| Compound | Symmetry | System | Functional | ΔE_f [eV] |
|---|---|---|---|---|
| LaNiO₂ | C2/m, No. 12 | neutral missing O atom, oxygen-rich environment | ML-DFT (r2SCAN) | 4.77 |